Estimates for ideal, clean interfaces

Within estimated r²SCAN+rVV10, hexagonal Al$_{5}$C$_{3}$N (0001) on rhombohedral KLaO$_{2}$ (0001) is found to have a work of separation of 0.3 J m-2.
Within estimated r²SCAN+rVV10, fluorite-type DyH$_{2}$ (110) on monoclinic AlGa$_{3}$N$_{4}$ (010) [wurtzite (11-20)] (remark: this method failed a lab check: work of separation) is found to have a work of separation of 1.7 J m-2.
rhombohedral AlF$_{3}$ (10$\bar{1}$1) on cubic C (111) was studied in estimated r²SCAN+rVV10, where its work of separation equals 1.8 J m-2.
Within estimated r²SCAN+rVV10, R-3m CuAlO2(01-12) on F-43m TiNiSn(110) is found to have a work of separation of 1.8 J m-2.
tetragonal CuAl$_{2}$ (101) on hexagonal Sc$_{5}$Ge$_{3}$ (10$\bar{1}$1) was studied in estimated r²SCAN+rVV10, where its work of separation equals 2.6 J m-2.
hexagonal WB$_{2}$ (0001) on antiperovskite Ti$_{3}$InN (111) was studied in estimated r²SCAN+rVV10, where its work of separation equals 5.6 J m-2.
orthorhombic CoB (210) on tetragonal XeF$_{2}$ (101) was studied in estimated r²SCAN+rVV10 (remark: this method failed a lab check: work of separation), where its work of separation equals 2 J m-2.
Within estimated r²SCAN+rVV10, tetragonal BaAl$_{2}$Te$_{4}$ (100) on tetragonal ScPO$_{4}$ (100) is found to have a work of separation of 0.2 J m-2.
hexagonal WSe$_{2}$ (0001) on hexagonal K$_{3}$As (0001) was studied in estimated r²SCAN+rVV10, where its work of separation equals 0.4 J m-2.
L12 ThRh$_{3}$ (100) on cubic ZrRu (100) was studied in estimated r²SCAN+rVV10, where its work of separation equals 5.6 J m-2.
Within estimated r²SCAN+rVV10, fcc Ac (111) on cubic HfW$_{2}$ (111) is found to have a work of separation of 3.1 J m-2.
Within estimated r²SCAN+rVV10, rutile RuO$_{2}$ (101) on monoclinic SrAl$_{4}$O$_{7}$ (100) (remark: this method failed a lab check: work of separation) is found to have a work of separation of 0.9 J m-2.
Within estimated r²SCAN+rVV10, Cmcm DyCl3(001) on Im-3 IrAs3(110) is found to have a work of separation of 0.5 J m-2.
Within estimated r²SCAN+rVV10, Fm-3m ZrB12(100) on P63/mcm Hf5Si3(10-10) is found to have a work of separation of 4.5 J m-2.
Within estimated r²SCAN+rVV10, hexagonal MoS$_{2}$ (0001) on rhombohedral ZnPtF$_{6}$ (01$\bar{1}$2) is found to have a work of separation of 0.2 J m-2.
Within estimated r²SCAN+rVV10, tetragonal TiAl (001) on orthorhombic BaNb$_{2}$O$_{6}$ (021) (remark: this method failed a lab check: work of separation) is found to have a work of separation of 1.4 J m-2.